Estimates, from a fitted model

For each compound: ML-estimated elastic stiffness constant C11 [GPa]; ML-estimated formation enthalpy [eV/atom]; ML-estimated total thermal conductivity [W m⁻¹ K⁻¹]
YbBiO4 = 260 -2.20 3.73
cubic Fe2.925Cu0.0648Ca0.0162Mg0.069Al1.9Si3O12 (Ia-3d) = 300 -2.74 4.49
Cs5Pd2Cl13 = 17 -1.48 0.71
RbLiSeO4 = 47 -1.66 1.38
Nb0.3Ta0.7C0.996 = 698 -0.74 48.3
NbMoInC = 310 -0.35 23.5
hexagonal Zr0.99Li0.01 (P6/mmm) = 150 -0.08 19.6
F = 6.3 -0.22 2.33
rhombohedral MoBr6 (R-3) = 18 -0.53 1.00
GaRe = 360 -0.13 24.8
Cs2AgScCl6 (Fm-3m) = 47 -2.13 0.53
BaCe2Co8Sb27 = 170 -0.32 1.90
MgInNi2 = 140 -0.26 78
ZnNi5 = 240 -0.13 80
ZrSiSe4 = 90 -1.03 1.75
Mg5As3O12F = 170 -2.50 3.47
SrRu4P12 = 270 -0.64 7.4
NSi = 370 -1.19 101
YbAgC = 160 -0.19 3.69
Na3PtI4Cl3 = 22 -1.03 0.63
Os0.95Pd0.05 = 701 -0.01 86
K8O18V2W3 = 72 -2.35 1.16
NaInF4 (I41/a) = 110 -2.87 2.79
Ta0.41Fe0.59 = 330 -0.16 6.6